Estimates for ideal, clean interfaces

Task: estimate the estimated r²SCAN+rVV10 result for Pn-3m Cu2O(110) on I-42d CdSnP2(101).
Answer: interface separation energy 1.2 J m⁻²

Task: estimate the estimated r²SCAN+rVV10 result for the AgI(110) [F-43m]/Ca3SnO(110) [Pm-3m] interface.
Answer: interface separation energy 1.5 J m⁻²

Q: What does estimated r²SCAN+rVV10 give for Pm-3m Ti3InN(111) on P3121 GaAsO4(0001) (remark: this method failed a lab check: work of separation)?
A: The interface separation energy is 3.6 J m⁻².

Task: estimate the estimated r²SCAN+rVV10 result for the Zr5Te4(100) [I4/m]/YSi(010) [Cmcm] interface.
Answer: interface separation energy 0.8 J m⁻²

Q: What does estimated r²SCAN+rVV10 give for the YGa2(0001) [P6/mmm]/VRh3(110) [Pm-3m] interface?
A: The interface separation energy is 4.1 J m⁻².